Surrogate-model predictions

TiC(100) (Fm-3m)/TiSi₂(001) (Cmcm) interface
functional: ML-r²SCAN+rVV10
work of separation (WoS): 2.35 J/m2